Estimates, from a fitted model

For each compound: ML-estimated band gap [eV]; ML-estimated volume per atom [Å³ per atom]
ZnAgP0.9As0.1S4 is 2.64 21
La(BrO3)3 is 5.34 15.7
ZnTl2GeSe3.62S0.38 is 1.71 26
potassium tin arsenide (K2SnAs2) is 1.18 33
Cu3Cs4Sb9Se17 is 0.99 30
ZnAg2SiSe3.25Te0.75 is 2.02 25
sodium magnesium chromium oxide (Na2Mg0.1Cr0.9O4) is 2.46 13.9
SrPd(IO3)4 is 1.91 15.9
Na8GeO6 is 3.53 14.0
cesium dysprosium oxide (CsDyO2) is 4.58 18.6
strontium barium tin oxide (Sr0.85Ba0.15SnO3) is 4.14 13.3
RbZn2BI2O3 is 5.34 25
Se1.5RuS0.5 is 1.01 16.6
Ag2Zn0.8Hg0.2SnTe4 is 0.67 31
AgN0.95Br0.05O3 is 3.38 13.0
cesium titanium copper selenide (Cs5Ti6CuSe27) is 1.03 29
H2PdO2 is 2.04 9.1
AgSe3 is 1.34 25
Mo3MgCO12 is 3.46 14.5
AlP0.9Sb0.1 (F-43m) is 2.05 21
barium cerium holmium sulfide (Ba3Ce2Ho6S15) is 1.93 25
europium sulfide (Eu0.08S0.92) is 2.03 25
Cu2CdGeS1.45Se2.55 is 1.57 22
BrCa4Ge4N5 is 2.28 17.2
BaEuGeSe4 is 2.06 30
NiBaSeF is 1.38 19.8
Rb3B6ClGe0.15O9.85 is 6.47 13.9
Na0.7S2Br0.3 is 2.47 25
mercury cadmium sulfide (Hg0.99Cd0.01S) is 1.76 24
Tl1.3Rb0.7KMoF6 is 3.17 18.6
SbTeCl (P63mc) is 1.14 31
In0.7Sb1.3Te0.15 is 0.50 30